formula & symmetry & system & functional & remark & result \\
\hline
Co5Cu6Pt4Sc15V3 & R3m, No. 160 & - & ML-r²SCAN & - & modulus of elasticity in shear 50 GPa \\
Ag4Au4PtSn3 & P3m1, No. 156 & - & ML-r²SCAN & - & modulus of elasticity in shear 19.8 GPa \\
a-Si0.44Ta0.28La0.28O2 & - & - & an ML model of a learned potential & - & density 5.05 g/cc \\
Ag4Au2NiPd18Pt2 & C2/m, No. 12 & - & ML-r²SCAN & - & plasma energy 4.04 eV \\
PPoSc & P4/nmm, No. 129 & - & ML-HSE & - & predicted Eg 0.00 eV \\
Im-3m Nb(110) on R-3c Ga2O3(01-12) & - & - & ML-r2SCAN+rVV10 & this method failed a lab check & ideal work of separation 2.89 J/m² \\
V2AlC on top of N-terminated diamond(110) & - & - & ML-r²SCAN & - & interfacial energy 3.86 J/m² \\
Al6Ba2SnTe12 & P4/n, No. 85 & neutral vacant Te site, tellurium-rich environment & ML-r²SCAN & - & energy of formation 2.38 eV \\
cubic GeTe(100) covered by Ir(100) & - & - & ML-r2SCAN+rVV10 with HSE06 band edges & this method failed a lab check & Schottky barrier Φn 0.39 eV \\
Li2O24PdSc4Si8(0 1 -1) slab & P-1, No. 2 & - & ML-r²SCAN & - & E_vac − E_VBM 6.20 eV \\
AlGa3N4(010) [wurtzite (11-20)] covered by TaN(11-20) (P-62m) & - & - & ML-r2SCAN+rVV10 with HSE06 band edges & this method failed a lab check & Schottky barrier Φn 1.76 eV \\
a-ZnSnOx (Zn:Sn = 84:16) & - & - & ML-r2SCAN+rVV10 & a learned potential made the glass & per-atom formation energy -1.59 eV atom⁻¹ \\
a-SiO1.45N0.36/InGaAs2 stack & - & - & ML-r2SCAN with hybrid band edges & a learned potential made the glass; this method failed a lab check & CBO (Si1O1.45N0.36 relative to InGaAs2) 4.27 eV \\
β-Al0.25In1.75O3/β-Al0.5In0.5GaO3 on β-Al0.75Ga1.25O3(001) & - & - & an ML model of a dielectric-dependent hybrid+SOC & this method failed a lab check & hole barrier from β-Al0.25In1.75O3 into β-Al0.5In0.5GaO3 0.23 eV \\
CaH2O4Tl & Fdd2, No. 43 & - & ML-HSE & - & ε∞ 3.75 \\
Bi2(HPO3)3·H2O & P21/c, No. 14 & - & ML-HSE & - & predicted Eg 5.48 eV \\